GdFe6O8Br [Fm-3m] by ML-DFT-r2SCAN => imaginary dielectric function ε_2 (interband only) at 3 eV 2.13
LiSnSbTe3 [P3m1] by ML-r2SCAN+rVV10 shifted to the HSE06 gap => refractive index n in the crystallographic c direction at λ = 589 nm 6.28
Cr2Ni6Ir [C2/m] by ML-DFT-r2SCAN => SOC-corrected cohesive energy 4.52 eV per atom
Cd3Y2MoO9 [P-3m1] by ML-DFT-r2SCAN => density of states effective mass for electrons 2.43 m₀